Surrogate-model predictions

IrO₂(101)/HfTe₂(0001) stack | estimated r2SCAN+rVV10 | work per unit area to separate the interface into two free surfaces 0.5 J m-2
NiSi(001)/YZn(111) stack | estimated r2SCAN+rVV10 | work per unit area to separate the interface into two free surfaces 2.8 J m-2
AuZn(100)/CdTe(110) stack | estimated r2SCAN+rVV10 (remark: this method failed a lab check: work of separation) | work per unit area to separate the interface into two free surfaces 0.9 J m-2
R-3m PdCoO2(0001) on Fm-3m Na2Te(110) | estimated r2SCAN+rVV10 (remark: this method failed a lab check: work of separation) | work per unit area to separate the interface into two free surfaces 1.6 J m-2
Ni₃P(100)/YZn(111) stack | estimated r2SCAN+rVV10 | work per unit area to separate the interface into two free surfaces 3.4 J m-2
MgAu(100)/V₅Si₃(100) stack | estimated r2SCAN+rVV10 | work per unit area to separate the interface into two free surfaces 3.7 J m-2
Sn(100)/P(010) stack | estimated r2SCAN+rVV10 (remark: this method failed a lab check: work of separation) | work per unit area to separate the interface into two free surfaces 0.5 J m-2
polar orthorhombic ZrO₂(110)/t-HfO₂(100) stack | estimated r2SCAN+rVV10 | work per unit area to separate the interface into two free surfaces 3.4 J m-2